Tm3Pd13B2 [P6/mmm] | ML-r2SCAN | modulus of rigidity (G): 57 GPa
LaAl0.25Sc0.75O3/PbSn0.25Ti0.75O3 on SrTiO3(001) | an ML model of a dielectric-dependent hybrid+SOC (remark: this method failed a lab check) | conduction band discontinuity ΔE_c (positive if higher in the second layer): -2.88 eV
a-As24Sb10Te37Se29 | ML-r2SCAN with HSE06's shift (remark: a learned potential made the glass; this method failed a lab check) | predicted E_g (Tauc): 0.89 eV
MgBeS2 [I-42d], Fe dopant on a Mg site (Fe_Mg) | ML-HSE06 (remark: further charges may be stable) | E(0/-1) - E_VBM: 3.60 eV
CoNb2O6 [P-31m], (2-1-12) surface, from the bulk band edges | ML-r2SCAN+U | ionization energy: 7.32 eV
Ca2NiSi [Amm2], (010) facet | ML-r2SCAN | vacuum work function: 2.61 eV
Pb2ZrTiO6 [P4mm], Cl dopant on an O site (Cl_O) | ML-r2SCAN with HSE06 band edges (remark: further charges may be stable) | E(+1/0) - E_VBM: 2.86 eV
CaEu(CN2)Cl2 [Cm] | ML-r2SCAN | static k value: 8.2
amorphous Si41Al26Sc25Y8 oxide | ML-r2SCAN (remark: a learned potential made the glass) | predicted band gap including tail states: 4.35 eV
amorphous 55B2O3–27Al2O3–18La2O3 (mol%) | ML-r2SCAN+rVV10 (remark: a learned potential made the glass) | formation energy per atom: -3.00 eV atom⁻¹
Ti4V2In5 [Immm] | ML-r2SCAN | intraband plasma frequency: 1.78 eV
cubic Sr3SnO(110) contact to tetragonal Cu2ZnSnSe4(100) | ML-r2SCAN+rVV10 with HSE06 band edges (remark: this method failed a lab check) | electron injection barrier: 0.10 eV